Estimates, from a fitted model

For each compound: ML-estimated forbidden gap [eV]; ML-estimated bulk modulus [GPa]
GeS<sub>0.6</sub>O<sub>1.4</sub>, 4.24 30.6
Rb2Zr3ZnSe8 [P21/c], 1.40 30.5
Li1 P3, 1.84 31.6
GdCIN2, 3.46 46.2
Eu1 Na3 Ta1 Te5, 1.34 23.1
Ba1 K1 Ni1 Se3, 0.76 25.9
tetragonal HgCd<sub>3</sub>Te<sub>3.85</sub>O<sub>0.15</sub> [No. 115], 0.71 40.9
BaLu2CdO5 [Pnma], 3.85 124
Ba<sub>0.09</sub>Zn<sub>0.91</sub>Se, 2.56 59
Sb0.7In1.3Se3, 1.30 28.6
Ge4 O3 Te1, 1.25 32.4
RbAl0.8Fe0.2O2, 4.00 75
CsSn<sub>0.84</sub>Ge<sub>0.16</sub>Br<sub>3</sub>, 1.86 16.9
BaFe0.98Mn0.02Se2O6, 2.65 47.3
H4Pb0.96Zn0.04C2O6, 4.11 29.0
AgDy3Se7Si, 2.04 63